Estimates from a network trained on simulations for known or invented materials (not calculations).

When Li2ScNpO6 (R3) is calculated with ML-r²SCAN shifted to the HSE06 gap, the Abbe number (ν_d) is 14.2.
When YAg6Sb4 (P-6) is calculated with ML-DFT-r2SCAN, the L* is 79.4.
We ran ML-r²SCAN+rVV10 on Ca8AuIn3Te4 (R-3m) and found that its total DOS at the Fermi energy calculated with SOC is 0.379 per eV per atom.
When a film of Na(110) (Im-3m) on InGaO3(0001) (P6_3/mmc) is calculated with ML-r²SCAN+rVV10, the d_min (film–substrate) is 2.19 Å.